Neural-network predictions.

## Ca(001) on W-ended WC(0001) (tungsten carbide structure)
ML-r2SCAN+rVV10 results
remark: this method failed a lab check
work of separation (WoS): 2.0 J/m^2

## AgMg(110) deposited on V2C(111)
ML-r2SCAN+rVV10 results
remark: this method failed a lab check
work of separation (WoS): 2.3 J/m^2

## Li(110) deposited on Ta-terminated Ta2N(10−11)
ML-r2SCAN+rVV10 results
remark: this method failed a lab check
work of separation (WoS): 2.5 J/m^2

## Ru(0001) deposited on NbSi2(0001)
ML-r2SCAN+rVV10 results
remark: this method failed a lab check
work of separation (WoS): 5.3 J/m^2

## Pt(111) deposited on ε-TaN-type TaN(10−11)
ML-r2SCAN+rVV10 results
remark: this method failed a lab check
work of separation (WoS): 4.0 J/m^2

## Cu(111) deposited on O-terminated PdCoO2(0001)
ML-r2SCAN+rVV10 results
remark: this method failed a lab check
work of separation (WoS): 2.9 J/m^2

## Mo(110) on TiAl-ended Ti3AlN(001) (antiperovskite structure)
ML-r2SCAN+rVV10 results
remark: this method failed a lab check
work of separation (WoS): 4.0 J/m^2

## Pt(111) deposited on YTaO4(010)
ML-r2SCAN+rVV10 results
remark: this method failed a lab check
work of separation (WoS): 0.7 J/m^2

## CuZn(110) on SnO(001) (litharge structure)
ML-r2SCAN+rVV10 results
remark: this method failed a lab check
work of separation (WoS): 0.9 J/m^2

## TiAl(101) deposited on YB-terminated YB2(11−21)
ML-r2SCAN+rVV10 results
remark: this method failed a lab check
work of separation (WoS): 3.1 J/m^2

## Al(111) deposited on SnO2(110)
ML-r2SCAN+rVV10 results
remark: this method failed a lab check
work of separation (WoS): 1.8 J/m^2

## Cu(001) deposited on Zr-terminated SrZrO3(101)
ML-r2SCAN+rVV10 results
remark: this method failed a lab check
work of separation (WoS): 1.3 J/m^2

## Re(0001) on LaB6(111) (calcium hexaboride structure)
ML-r2SCAN+rVV10 results
remark: this method failed a lab check
work of separation (WoS): 2.9 J/m^2

## Au(111) deposited on Pd2Si(0001)
ML-r2SCAN+rVV10 results
remark: this method failed a lab check
work of separation (WoS): 2.4 J/m^2

## W(110) deposited on V-terminated VB2(0001)
ML-r2SCAN+rVV10 results
remark: this method failed a lab check
work of separation (WoS): 6.2 J/m^2

## Zr(0001) deposited on LiNbO3(11−20)
ML-r2SCAN+rVV10 results
remark: this method failed a lab check
work of separation (WoS): 3.0 J/m^2